Estimates, from a fitted model

For each compound: ML-estimated Debye temperature [K]; ML-estimated hardness [GPa]
Er3P4Pd4 is 279, 4.96
Re3Ge6.87Ga0.13 is 427, 7.8
cubic PtPdNiFeLi (Fm-3m) is 273, 3.14
K0.95Cr1.0044Ni0.8556Se2 is 212, 2.65
SiRu2Au is 311, 6.3
SrLaBi3P5 is 203, 2.72
Al0.6Pt3.4 is 250, 2.69
GaPdY is 248, 4.63
Ce2Mo is 165, 1.40
ZrBr3.19Cl0.04 (P63/mcm) is 143, 1.28
Co2As2Cl (I4/mmm) is 329, 4.68
Sr2Cu0.98Zn0.02O3 is 441, 6.3
Zn0.92Ba0.08 is 333, 3.49
Sn2PtOsNb2 is 304, 6.6
Tm0.55Tb0.45Al2 is 387, 4.10
Bi5In4Yb5 is 148, 1.50
Cu6Sr2Si5 is 401, 6.7
CeMn1.25Cu0.75Ge2 is 322, 4.40
KCo2N2 is 330, 5.1
Mo2Ni10Ce is 380, 5.8
NdSr4SbO is 220, 2.27
AgPb3Y5 is 199, 2.61
Pd2P is 199, 3.30
F2 is 157, 0.52